Learned estimates of DFT results for known or invented materials:

When Ba₂K₂O₅ (Pbam, No. 55) (temperature: 300 K) is calculated with ML-r²SCAN, the isotopically pure lattice thermal conductivity is 1.43 W/(m K).
We ran ML-r²SCAN on NaCu₃F₇ (R3m, No. 160) and found that its estimated band gap is 1.14 eV.